monoclinic Zn$_{2}$Al$_{2}$O$_{5}$ [P2$_{1}$, No. 4]
functional: ML-r²SCAN shifted to the HSE06 gap
photovoltaic efficiency limit of a 0.5 μm film from direct optical transitions: 0.0 %

triclinic Ag$_{3}$BiSb$_{2}$S$_{6}$ [P$\bar{1}$, No. 2]
functional: ML-r²SCAN shifted to the HSE06 gap
photovoltaic efficiency limit of a 0.5 μm film from direct optical transitions: 17.4 %

monoclinic B$_{4}$H$_{20}$N$_{4}$O$_{6}$P$_{2}$Cu [P2$_{1}$/c, No. 14]
functional: ML-r²SCAN+rVV10 shifted to the HSE06 gap
photovoltaic efficiency limit of a 0.5 μm film from direct optical transitions: 0.0 %

orthorhombic CeAs$_{2}$O$_{5}$ [Pnma, No. 62]
functional: ML-r²SCAN shifted to the HSE06 gap
photovoltaic efficiency limit of a 0.5 μm film from direct optical transitions: 11.3 %

Rb2K2HgAs2 [R-3m]
functional: ML-r²SCAN+rVV10 shifted to the HSE06 gap
photovoltaic efficiency limit of a 0.5 μm film from direct optical transitions: 15.1 %

tetragonal MnGa$_{2}$S$_{4}$ [I$\bar{4}$2m, No. 121]
functional: ML-r²SCAN shifted to the HSE06 gap
photovoltaic efficiency limit of a 0.5 μm film from direct optical transitions: 4.4 %

Sr2H2S [P-3m1]
functional: ML-r²SCAN shifted to the HSE06 gap
photovoltaic efficiency limit of a 0.5 μm film from direct optical transitions: 0.1 %

trigonal CdHfTeO$_{6}$ [P$\bar{3}$1c, No. 163]
functional: ML-r²SCAN shifted to the HSE06 gap
photovoltaic efficiency limit of a 0.5 μm film from direct optical transitions: 0.1 %

triclinic RhGeF$_{6}$ [P$\bar{1}$, No. 2]
functional: ML-r²SCAN shifted to the HSE06 gap
photovoltaic efficiency limit of a 0.5 μm film from direct optical transitions: 0.9 %

Sr3PbSe4 [Pmmm]
functional: ML-r²SCAN shifted to the HSE06 gap+SOC
photovoltaic efficiency limit of a 0.5 μm film from direct optical transitions: 23.2 %

tetragonal CaAg$_{5}$F$_{8}$ [I$\bar{4}$, No. 82]
functional: ML-r²SCAN shifted to the HSE06 gap
photovoltaic efficiency limit of a 0.5 μm film from direct optical transitions: 25.9 %

cubic Ga$_{7}$AlSb$_{8}$ [F$\bar{4}$3m, No. 216]
functional: ML-r²SCAN shifted to the HSE06 gap
photovoltaic efficiency limit of a 0.5 μm film from direct optical transitions: 26.7 %

monoclinic Ag$_{2}$CuZnF$_{6}$ [P2$_{1}$/c, No. 14]
functional: ML-r²SCAN shifted to the HSE06 gap
photovoltaic efficiency limit of a 0.5 μm film from direct optical transitions: 0.1 %

orthorhombic NiFe$_{2}$SiO$_{6}$ [Pbca, No. 61]
functional: ML-r²SCAN+U shifted to the HSE06 gap
photovoltaic efficiency limit of a 0.5 μm film from direct optical transitions: 1.7 %

triclinic C$_{13}$H$_{10}$KF$_{3}$N$_{4}$O$_{3}$Te [P$\bar{1}$, No. 2]
functional: ML-r²SCAN+rVV10 shifted to the HSE06 gap
photovoltaic efficiency limit of a 0.5 μm film from direct optical transitions: 4.4 %

monoclinic Sr$_{2}$Pt$_{3}$O$_{8}$ [C2/m, No. 12]
functional: ML-r²SCAN+rVV10 shifted to the HSE06 gap
photovoltaic efficiency limit of a 0.5 μm film from direct optical transitions: 3.8 %

Pr2VO4(AsO4) [I-4m2]
functional: ML-r²SCAN shifted to the HSE06 gap
photovoltaic efficiency limit of a 0.5 μm film from direct optical transitions: 0.1 %

cubic Cs$_{2}$KLuCl$_{6}$ [Fm$\bar{3}$m, No. 225]
functional: ML-r²SCAN+rVV10 shifted to the HSE06 gap
photovoltaic efficiency limit of a 0.5 μm film from direct optical transitions: 0.0 %

monoclinic LaMgThN$_{3}$ [P2$_{1}$/m, No. 11]
functional: ML-r²SCAN shifted to the HSE06 gap
photovoltaic efficiency limit of a 0.5 μm film from direct optical transitions: 16.7 %

triclinic Al$_{2}$TiO$_{4}$(CO$_{3}$) [P$\bar{1}$, No. 2]
functional: ML-r²SCAN shifted to the HSE06 gap
photovoltaic efficiency limit of a 0.5 μm film from direct optical transitions: 0.1 %

Ba3SrTa2O9 [C2]
functional: ML-r²SCAN shifted to the HSE06 gap+SOC
photovoltaic efficiency limit of a 0.5 μm film from direct optical transitions: 0.0 %

hexagonal Ca$_{5}$Au$_{3}$O$_{12}$Br [P6$_{3}$, No. 173]
functional: ML-r²SCAN+U shifted to the HSE06 gap
photovoltaic efficiency limit of a 0.5 μm film from direct optical transitions: 0.4 %

triclinic Nd$_{2}$Si$_{3}$O$_{9}$ [P$\bar{1}$, No. 2]
functional: ML-r²SCAN+U shifted to the HSE06 gap
photovoltaic efficiency limit of a 0.5 μm film from direct optical transitions: 0.0 %

MgCd4S5 [I-4]
functional: ML-r²SCAN shifted to the HSE06 gap
photovoltaic efficiency limit of a 0.5 μm film from direct optical transitions: 11.5 %

orthorhombic KBH$_{4}$ [Pnma, No. 62]
functional: ML-r²SCAN shifted to the HSE06 gap
photovoltaic efficiency limit of a 0.5 μm film from direct optical transitions: 0.0 %

tetragonal Ba$_{6}$Tm$_{8}$Mg$_{4}$O$_{23}$ [I4/m, No. 87]
functional: ML-r²SCAN shifted to the HSE06 gap
photovoltaic efficiency limit of a 0.5 μm film from direct optical transitions: 0.1 %

CsSb(SO4)2 [C2/m]
functional: ML-r²SCAN shifted to the HSE06 gap
photovoltaic efficiency limit of a 0.5 μm film from direct optical transitions: 0.0 %

cubic Na$_{2}$HfCl$_{6}$ [Fm$\bar{3}$m, No. 225]
functional: ML-r²SCAN+rVV10 shifted to the HSE06 gap
photovoltaic efficiency limit of a 0.5 μm film from direct optical transitions: 0.0 %

monoclinic LiCo$_{11}$O$_{16}$ [P2/m, No. 10]
functional: ML-r²SCAN+U shifted to the HSE06 gap
photovoltaic efficiency limit of a 0.5 μm film from direct optical transitions: 8.8 %

Cs3In2AcSe6 [C2/m]
functional: ML-r²SCAN+rVV10 shifted to the HSE06 gap
photovoltaic efficiency limit of a 0.5 μm film from direct optical transitions: 10.5 %

orthorhombic FrUVO$_{6}$ [Imma, No. 74]
functional: ML-r²SCAN shifted to the HSE06 gap
photovoltaic efficiency limit of a 0.5 μm film from direct optical transitions: 1.8 %

Sr2InH5 [I4mm]
functional: ML-r²SCAN shifted to the HSE06 gap
photovoltaic efficiency limit of a 0.5 μm film from direct optical transitions: 14.7 %